Q: What does ML-r2SCAN+rVV10 give for P63/mmc Ti2AlN(0001) on P42/mnm TiO2(100), fit 2 (remark: this method failed a lab check)?
A: The ideal work of separation is 3.38 J m-2.

Q: What does ML-r2SCAN+rVV10 give for PdCoO2 (01-12) (R-3m) with a ZrOS (110) (P213) overlayer (remark: this method failed a lab check)?
A: The ideal work of separation is 1.32 J m-2.

Q: What does ML-r2SCAN+rVV10 give for HfO2 (111) (Fm-3m) with a Cu3Au (100) (Pm-3m) overlayer (remark: this method failed a lab check)?
A: The ideal work of separation is 1.12 J m-2.

Task: estimate the ML-r2SCAN+rVV10 result for Si3N4 (10-10) (P31c) with a CuInSe2 (110) (I-42d) overlayer (remark: this method failed a lab check).
Answer: ideal work of separation 1.41 J m-2

Task: estimate the ML-r2SCAN+rVV10 result for SiO2 (100) (I-42d) with a BaO (100) (Fm-3m) overlayer (remark: this method failed a lab check).
Answer: ideal work of separation 2.02 J m-2

Task: estimate the ML-r2SCAN+rVV10 result for MgF2 (100) (P42/mnm) with a Sr2In2O5 (100) (Ima2) overlayer (remark: this method failed a lab check).
Answer: ideal work of separation 1.20 J m-2

Task: estimate the ML-r2SCAN+rVV10 result for Cu (111) (Fm-3m) with a SiO2 (100) (P41212) overlayer (remark: this method failed a lab check).
Answer: ideal work of separation 2.15 J m-2

Q: What does ML-r2SCAN+rVV10 give for ZrRh3 (100) (Pm-3m) with a Mg2Si (110) (Fm-3m) overlayer (remark: this method failed a lab check)?
A: The ideal work of separation is 3.83 J m-2.

Q: What does ML-r2SCAN+rVV10 give for AgScO2 (01-12) (R-3m) with a ZnSe2 (110) (Pa-3) overlayer (remark: this method failed a lab check)?
A: The ideal work of separation is 0.70 J m-2.

Task: estimate the ML-r2SCAN+rVV10 result for CdBr2 (0001) (P63mc) [4H polytype] with a FeSi (100) (P213) overlayer (remark: this method failed a lab check).
Answer: ideal work of separation 0.46 J m-2

Q: What does ML-r2SCAN+rVV10 give for AlF3 (01-12) (R-3c) with a SnF4 (001) (I4/mmm) overlayer (remark: this method failed a lab check)?
A: The ideal work of separation is 0.84 J m-2.

Task: estimate the ML-r2SCAN+rVV10 result for Fm-3m LiF(100) on Pmn21 Ag3PSe4(010) (remark: this method failed a lab check).
Answer: ideal work of separation 0.22 J m-2

Task: estimate the ML-r2SCAN+rVV10 result for Sb2Se3 (100) (Pnma) with a La2O2S (01-11) (P-3m1) overlayer (remark: this method failed a lab check).
Answer: ideal work of separation 0.35 J m-2

Q: What does ML-r2SCAN+rVV10 give for Fm-3m PaN(111) on P63/mmc Tm(0001) (remark: this method failed a lab check)?
A: The ideal work of separation is 3.19 J m-2.

Task: estimate the ML-r2SCAN+rVV10 result for Li2PdO2 (011) (Immm) with a Ta2Si (211) (I4/mcm) overlayer (remark: this method failed a lab check).
Answer: ideal work of separation 2.50 J m-2

Task: estimate the ML-r2SCAN+rVV10 result for F-43m ZnTe(110) on Fd-3m Ca2Nb2O7(110) (remark: this method failed a lab check).
Answer: ideal work of separation 0.36 J m-2

Q: What does ML-r2SCAN+rVV10 give for Ge (110) (Fd-3m) with a CuPN2 (101) (I-42d) overlayer, fit 2 (remark: this method failed a lab check)?
A: The ideal work of separation is 2.00 J m-2.

Task: estimate the ML-r2SCAN+rVV10 result for WC (10-10) (P-6m2) with a LaZn (110) (Pm-3m) overlayer, fit 2 (remark: this method failed a lab check).
Answer: ideal work of separation 3.31 J m-2

Q: What does ML-r2SCAN+rVV10 give for P63/mmc Mg(0001) on P4/nmm SrHBr(001) (remark: this method failed a lab check)?
A: The ideal work of separation is 0.20 J m-2.

Q: What does ML-r2SCAN+rVV10 give for TmAu (110) (Pm-3m) with a MoO2 (100) (P42/mnm) overlayer (remark: this method failed a lab check)?
A: The ideal work of separation is 2.73 J m-2.

Q: What does ML-r2SCAN+rVV10 give for ZrMo2 (100) (Fd-3m) with a ZrSi (001) (Cmcm) overlayer (remark: this method failed a lab check)?
A: The ideal work of separation is 4.19 J m-2.

Task: estimate the ML-r2SCAN+rVV10 result for Cu2ZnGeTe4 (001) (I-4) with a NbP (001) (I41md) overlayer (remark: this method failed a lab check).
Answer: ideal work of separation 2.86 J m-2

Q: What does ML-r2SCAN+rVV10 give for Fm-3m Cu(100) on P63/mmc Lu(0001) (remark: this method failed a lab check)?
A: The ideal work of separation is 3.39 J m-2.

Q: What does ML-r2SCAN+rVV10 give for Lu2Si2O7 (010) (C2/m) with a CsS (101) (Immm) overlayer (remark: this method failed a lab check)?
A: The ideal work of separation is 0.94 J m-2.

Q: What does ML-r2SCAN+rVV10 give for BaSe3 (001) (P-421m) with a SrTiO3 (100) (Pm-3m) overlayer (remark: this method failed a lab check)?
A: The ideal work of separation is 0.41 J m-2.

Q: What does ML-r2SCAN+rVV10 give for AlSb (110) (F-43m) with a SrF2 (111) (Fm-3m) overlayer (remark: this method failed a lab check)?
A: The ideal work of separation is 0.64 J m-2.

Task: estimate the ML-r2SCAN+rVV10 result for BN (100) (F-43m) with a ScS (100) (Fm-3m) overlayer (remark: this method failed a lab check).
Answer: ideal work of separation 2.26 J m-2

Task: estimate the ML-r2SCAN+rVV10 result for ThOSe (001) (P4/nmm) with a BaH2 (100) (Pnma) overlayer (remark: this method failed a lab check).
Answer: ideal work of separation 0.83 J m-2

Q: What does ML-r2SCAN+rVV10 give for P63/mmc BaAgP(0001) on P63/mmc Ru(0001), fit 3 (remark: this method failed a lab check)?
A: The ideal work of separation is 1.22 J m-2.

Task: estimate the ML-r2SCAN+rVV10 result for Ti3AlN (111) (Pm-3m) with a NiB (010) (Cmcm) overlayer (remark: this method failed a lab check).
Answer: ideal work of separation 4.26 J m-2

Task: estimate the ML-r2SCAN+rVV10 result for P-3m1 Tm2O2S(0001) on Fm-3m Li3Sb(100) (remark: this method failed a lab check).
Answer: ideal work of separation 0.84 J m-2

Q: What does ML-r2SCAN+rVV10 give for Fm-3m CaSe(100) on I4/mmm Na2HgO2(001) (remark: this method failed a lab check)?
A: The ideal work of separation is 0.44 J m-2.